Neither calculated nor measured, every value below is a machine-learned model's estimate of what the named method would find. Some random noise has been added.

Checked the ML-predicted HSE06 complex binding energy (sum of the two neutral formation energies minus that of the neutral pair) for the Cl interstitial and one C atom in an interstitial position on neighbouring sites in Ge (Fd-3m) and got 0.93 eV.
Using ML-predicted HSE06, we find that the trapping energy (energy released when the neutral cluster binds one more neutral interstitial) for a single MgV defect in silicon after capturing Na at an interstitial site is 1.6 eV.
For reference, the ML-predicted HSE06 complex binding energy (sum of the two neutral formation energies minus that of the neutral pair) for the first-neighbour pair formed by an extra Cu atom between lattice sites and a single Re atom replacing Si in silicon is 1.9 eV.
Note on a complex of one vacancy and two Ga and one Bi on adjoining lattice sites in silicon (remark: all defects neutral): overall binding energy with ML-predicted HSE06 is about 4.56 eV.
